crystal	functional	E_c − E_F at the interface [eV]
CuPd(110) on top of niobium pentoxide (100) (B-type pentoxide type)	ML-r2SCAN+rVV10 with HSE06 band edges	0.46